Surrogate-model predictions

- romarchite (SnO), complex formed by a nitrogen atom occupying an oxygen lattice site and a sulfur atom occupying an oxygen lattice site: ML-estimated HSE06 association energy (positive means attraction) for N_O (q = -1) + S_O (q = 0) + 2 h⁺ -> (N_O-S_O) (q = +1) 0.45 eV
- bixbyite In2O3, titanium interstitial migration, q=+2: ML-estimated HSE06 migration barrier 1.65 eV
- wurtzite AlN, ruthenium interstitial migration, q=0: estimated HSE06 migration barrier 1.43 eV
- hexagonal La2O3 (P-3m1), C on O's site next to Ca on La's site: ML-predicted HSE06 (remark: shallow levels aren't counted) (-/2-) double acceptor level above the valence band 3.4 eV
- α-Al2O3, complex formed by an arsenic atom occupying an oxygen lattice site and a carbon atom occupying an aluminum lattice site: ML-estimated HSE06 association energy (positive means attraction) for As_O (q = -1) + C_Al (q = +1) -> (As_O-C_Al) (q = 0) 3.78 eV
- monoclinic HfO2 (P21/c), C on O's site next to Na on Hf's site: surrogate HSE06 (remark: shallow levels aren't counted) (0/-) acceptor level above the valence band 3.71 eV
- h-BN, complex formed by an arsenic atom occupying a boron lattice site and interstitial lithium: ML-estimated HSE06 association energy (positive means attraction) for As_B (q = 0) + Li_i (q = +1) -> (As_B-Li_i) (q = +1) 0.77 eV
- cubic Y2O3 (Ia-3), Si on Y's site next to interstitial Li: ML-estimated HSE06 (remark: shallow levels aren't counted) (0/-) acceptor level above the valence band 4.98 eV